Estimated by a model fitted to DFT

Formula; Method; Remark; Work of separation [J/m²]
Ir(111) coating on Ta-terminated tungsten carbide-type TaN(0001); estimated r2SCAN+rVV10; this method has passed no lab check, and failed one on pairs that react; 6.52
ZrRu(110) with a Nb5Se4(100) overlayer; estimated r2SCAN+rVV10; -; 1.71
PdCu3(111) with a ZrW2(111) overlayer; estimated r2SCAN+rVV10; -; 4.42
Th2N2Te(103) with a Nb(100) overlayer; estimated r2SCAN+rVV10; this method failed a lab check: work of separation; 2.12
Ag(111) with a LaSn3(100) overlayer; estimated r2SCAN+rVV10; -; 1.63
NdAlO3(10-14) with a ZrTe(10-11) overlayer; estimated r2SCAN+rVV10; this method failed a lab check: work of separation; 1.75
CuZn(110) on VC(001) (rock salt structure); estimated r2SCAN+rVV10; this method has passed no lab check, and failed one on pairs that react; 2.13
Mo(110) coating on Ti-terminated Ti2AlN(0001); estimated r2SCAN+rVV10; this method has passed no lab check, and failed one on pairs that react; 5.84
YAg(111) with a Ni3C(01-12) overlayer; estimated r2SCAN+rVV10; -; 3.91
Rh(001) coating on VN(110); estimated r2SCAN+rVV10; this method has passed no lab check, and failed one on pairs that react; 4.1
NaMgAs(001) with a FeAl3Si2(100) overlayer; estimated r2SCAN+rVV10; this method failed a lab check: work of separation; 0.71
I4/mmm ZrH2(101) on P4/mmm CuAu(110); estimated r2SCAN+rVV10; -; 2.26
SiTe2(0001) with a VTc(111) overlayer; estimated r2SCAN+rVV10; -; 3.01
DyCl3(010) with an YCu5(0001) overlayer; estimated r2SCAN+rVV10; this method failed a lab check: work of separation; 0.88
In(101) with a HoAs(100) overlayer; estimated r2SCAN+rVV10; -; 0.88
BaAg5(11-21) with a HgIn(01-12) overlayer; estimated r2SCAN+rVV10; -; 1.51
Pd(111) with a NbIr3(100) overlayer; estimated r2SCAN+rVV10; -; 5.35
Fm-3m HfC(100) on R-3m KNdTe2(10-14); estimated r2SCAN+rVV10; this method failed a lab check: work of separation; 0.68
Tm(0001) with a Nb2Se(100) overlayer; estimated r2SCAN+rVV10; -; 2.62
Ba3In2O6(001) with a Mo3Al2C(100) overlayer; estimated r2SCAN+rVV10; this method failed a lab check: work of separation; 1.46
CuInO2(11-20) with a Li2CeP2(0001) overlayer; estimated r2SCAN+rVV10; -; 1.14
FeP2(101) with a LaSF(101) overlayer; estimated r2SCAN+rVV10; -; 1.09
Cmcm ZrSi(111) on Fm-3m CaSe(100); estimated r2SCAN+rVV10; this method failed a lab check: work of separation; 0.88
NdB3O6(10-1) with a LiPb(10-11) overlayer; estimated r2SCAN+rVV10; this method failed a lab check: work of separation; 0.9
Rh(001) coating on MoSi2(101); estimated r2SCAN+rVV10; this method has passed no lab check, and failed one on pairs that react; 5.11
I4/m Nb4N5(001) on Fdd2 PdF4(100); estimated r2SCAN+rVV10; this method failed a lab check: work of separation; 4.88
AlPO4(10-10) with a MnPt(101) overlayer; estimated r2SCAN+rVV10; this method failed a lab check: work of separation; 0.7
Cu2ZnSnSe4(100) with a ThOS(001) overlayer; estimated r2SCAN+rVV10; -; 0.56
P63/mmc Os(10-11) on I4/mmm Ba4Sb2O(101); estimated r2SCAN+rVV10; this method failed a lab check: work of separation; 1.85
BaPd(010) with a FeSn(0001) overlayer; estimated r2SCAN+rVV10; -; 1.64
InP(111)A with a RbTbSe2(0001) overlayer; estimated r2SCAN+rVV10; -; 0.33
BaTe(100) with a HgPo(100) overlayer; estimated r2SCAN+rVV10; this method failed a lab check: work of separation; 0.56